Estimates, from a fitted model

# ML-estimated thermal conductivity λ [W/(m K)]; ML-estimated melting point [kelvins]
K6Sn2S7 = 1.22, 1000
Rb2Mg2Ge3 = 1.38, 980
SrBiCO4F = 1.29, 1200
Zr0.84Ca0.16CoSb = 6.8, 1800
orthorhombic CsLi2SbTe3 (Pnma, No. 62) = 0.52, 830
Ag0.95K0.05Br = 0.51, 670
LiRb2GaP2 (Ibam) = 1.59, 1100
NiS1.8Se0.2 = 3.95, 1200